| Crystal | Symmetry | Functional | Static k value |
|---|---|---|---|
| Cs5Al3Tl2Cd6Te22 | P-1 | ML-r2SCAN+rVV10 | 15.2 |
| Al3Bi2In6Li3P8 | Pbam | ML-r2SCAN | 17.1 |
| LiO6ScSi2 | P2_1/c | ML-r2SCAN | 9.4 |
| Ge3O28Ta8Ti | Cm | ML-r2SCAN+U | 26.7 |
| Cs15P5Se8S12 | Iba2 | ML-r2SCAN and r2SCAN+rVV10 | 6.44 |
| Ca2O8Pb3 | P4_332 | ML-r2SCAN | 11.3 |
| Li8PuS6 | R-3 | ML-r2SCAN | 11.2 |
| Ca2MgO6Te | P2_1/c | ML-r2SCAN and r2SCAN+rVV10 | 12.2 |
| Ga2Te3 | Cc | ML-r2SCAN and r2SCAN+rVV10 | 13.0 |
| Ba2B6O11 | P2/c | ML-r2SCAN+rVV10 | 7.3 |
| O6PdTe2 | Cmcm | ML-r2SCAN | 14.2 |
| Sr3CuIrO6 | C2/c | ML-r2SCAN and HSE06 | 12.0 |
| Cu3Fe3O16Ta4 | P2_12_12_1 | ML-r2SCAN+U, with HSE06's ε∞ | 27.7 |
| ScSbO3 | Pnma | ML-r2SCAN+rVV10 | 28.4 |
| Ca7CdO8 | P4/mmm | ML-r2SCAN | 15.3 |
| C16H6S6 | C2/c | ML-r2SCAN | 4.60 |
| Cl12Cs4NbRu | C222_1 | ML-PBEsol+U | 6.51 |
| BaLa2MgO5 | I4/mcm | ML-r2SCAN+rVV10, with HSE06's ε∞ | 28.8 |
| Sr2FeGe2O7 | P21212 | ML-r2SCAN+U and HSE06 | 10.1 |
| Cl6GaIn2Np | R3 | ML-r2SCAN and r2SCAN+rVV10 | 14.2 |
| O3TeTl2 | Pban | ML-r2SCANh | 20.0 |
| B3CrO9Sr3 | R-3 | ML-r2SCAN+U and HSE06 | 9.4 |
| NOSb | C2/m | ML-r2SCAN | 12.3 |
| O5PbRuTl3 | Cm | ML-HSE06 | 34.5 |